Estimated by a model fitted to DFT

When interstitial Mn next to interstitial N in baddeleyite-type HfO2 is calculated with ML-HSE06 (remark: shallow levels aren't counted), the -2/-3 level relative to the VBM is 4.58 eV.